Machine-learning estimates, not calculations

Within ML-predicted HSE06, a pair made of Sn incorporated on the Hf sublattice and Se incorporated on the O sublattice (SnHf–SeO) in m-hafnium oxide is found to have a binding energy (positive if they attract) (Se_O(+2) + Sn_Hf(0) → Se_O–Sn_Hf(+2)) of 0.35 eV.